Output of a DFT surrogate for materials that may not exist (not calculations)

amorphous Si-B-P-O-N (cation ratio Si:B:P = 69:19:12, N/(N+O) = 0.2) by ML-r²SCAN+rVV10 (remark: a learned potential made the glass) → Young's modulus of elasticity 78 GPa